compound, functional, remark, CBO (second layer relative to the first layer) [eV]
"interface of Ga0.875Al0.125P with GaP, strained to GaAs0.1875P0.8125 (001)", ML-HSE06 + spin-orbit coupling, this method failed a lab check, 0.05
"interface of GaSb0.6875P0.3125 with Zn0.375Hg0.625Se, strained to CdSe (001)", ML-HSE06 + spin-orbit coupling, this method failed a lab check, -0.88
GaSb/Hg0.5Zn0.1875Cd0.3125Se on In0.875Al0.125As(001), ML-HSE06 + spin-orbit coupling, this method failed a lab check, -1.10
"interface of Sn0.03125Ge0.96875 with Ge0.625Si0.375, strained to Si (001)", ML-HSE06 + spin-orbit coupling, this method failed a lab check, -0.14